Properties predicted by machine learning for possibly hypothetical materials:

TiGe2 on β-Ga2O3(001) by ML-DFT-r2SCAN => energy per unit interface area -0.57 J/m²
InGaP2(001) covered by RhSi by ML-DFT-r2SCAN => energy per unit interface area 1.19 J/m²
GaAs(100) covered by NbSi2 by ML-DFT-r2SCAN => energy per unit interface area 1.52 J/m²
CdSe(10-10) covered by WNi4 by ML-DFT-r2SCAN => energy per unit interface area 1.21 J/m²
VSn2 on ZnSe(110) by ML-DFT-r2SCAN => energy per unit interface area 0.71 J/m²
ScGa2 on AlAs(110) by ML-DFT-r2SCAN => energy per unit interface area 0.54 J/m²
GaSb(100) covered by ZrNi2Si2 by ML-DFT-r2SCAN => energy per unit interface area 1.12 J/m²
c-BN(110) covered by Pd3Sn by ML-DFT-r2SCAN => energy per unit interface area 3.91 J/m²